Output of a DFT surrogate for possibly hypothetical materials.

the interface between W(110) and HfC(110) was studied in ML-r²SCAN+rVV10 (remark: this method failed a lab check), where its interfacial cleavage energy equals 5.17 J/m2.

Ir(111) on B-ended MgB2(0001) (aluminium diboride structure) was studied in ML-r²SCAN+rVV10 (remark: this method failed a lab check), where its interfacial cleavage energy equals 5.02 J/m2.

Within ML-r²SCAN+rVV10, Os(0001) on Sc-ended ScB2(0001) (aluminium diboride structure) (remark: this method failed a lab check) is found to have an interfacial cleavage energy of 4.84 J/m2.

Within ML-r²SCAN+rVV10, the interface between AgMg(110) and SrF2(111) (remark: this method failed a lab check) is found to have an interfacial cleavage energy of 0.51 J/m2.